Estimates, from a fitted model

Columns: ML-estimated linear thermal expansion coefficient [10⁻⁶ K⁻¹]; ML-estimated Debye temperature [K]
RbGaSi2O6 | 10, 454
Br0.9O0.1 (P63/mmc) | 38, 110
Al1.977Fe0.028Si0.398Ge0.597O5 | 5.7, 773
MgPbO3 | 9, 407
As1 Si6 | 4.1, 519
Ge1 Pd1 Tm1 | 13, 272
La1 Mn1 Sb2 | 15, 233
Ba3 O7 Ru2 | 13, 349
Dy1 Ge2 Mg1 (I41/amd) | 15, 327
niobium monotelluride | 10, 271
N1 Nb2 Yb1 (P63/mmc) | 7.9, 304
Ag2Se0.01S0.99 | 22, 158
Cd1 Cu1 Nd4 | 15, 177
lanthanum monofluoride | 15, 279
Ag1 Fe1 O6 Si2 | 7.2, 493
Ge2 Yb3 | 16, 208